Machine-learning estimates, not calculations

- rutile TiO₂, F–vacancy pair moving on the O sublattice, charge state +3: surrogate HSE06 migration barrier 1.07 eV
- orthorhombic NiSi, Zn–vacancy pair moving on the Si sublattice: estimated r²SCAN migration barrier 1.7 eV
- θ-Al₂O₃, Mn–vacancy pair moving on the Al sublattice, charge state +1: ML-estimated HSE06 migration barrier 3.13 eV
- ZnSe [F-43m], W migration by the interstitial mechanism, zinc-blende, charge +6: ML-estimated r²SCAN migration barrier 2.08 eV